ML estimates (not calculations):

According to ML-r2SCAN+rVV10, monolayer WSSe (S side down) on TiC(100) has a Wad (unrelaxed) of 0.4 J m⁻². According to ML-DFT-r2SCAN, the (101) face of monoclinic ZrPN3 [P21] has an ionization potential (IP) of 6.0 eV. According to ML-r2SCAN with HSE06 band edges, ScB2 deposited on Si(001), with Pt segregation (remark: this method failed a lab check) has an n-SBH of 0.4 eV. At the ML-DFT-HSE06 level, triclinic Si2GeBi3B3O15 [P1] shows an optical dielectric constant of 3.7. At the ML-r2SCAN+rVV10, without spin-orbit coupling, averaged at 300 K, over all directions level, hexagonal ScNb3S6 [P6322] shows a mean hole effective mass mh* of 0.4 m0. According to ML-r2SCAN+rVV10, tetragonal CaSnTe2 [P4/mmm] has an average electron effective mass of 0.14 m0. According to ML-DFT-r2SCAN, orthorhombic LaFeIn2 [Cmmm] has a plasma frequency of 2.8 eV. According to ML-DFT-r2SCAN, BaCaAs2O7 [Pnma] (at 300 K) has a lattice thermal conductivity without isotope scattering of 1.1 W/m·K. According to ML-DFT-r2SCAN, tetragonal Y2ZrZn [P4/mmm] has an average linear thermal expansion coefficient at 300 K of 11 ×10⁻⁶ K⁻¹. At the ML-DFT-r2SCAN level, amorphous Si0.82Sr0.18O1.69N0.09 (remark: a learned potential made the glass) shows a ΔEf of -2.9 eV/atom. At the ML-r2SCAN+rVV10 level, amorphous Ga24Te29In6Se41 (remark: a learned potential made the glass) shows an energy of formation of -0.4 eV/atom. According to ML-DD-r2SCANH with spin-orbit coupling, Mg4V2IClO8 [Pbcm] has an estimated VBM–CBM gap of 4.4 eV.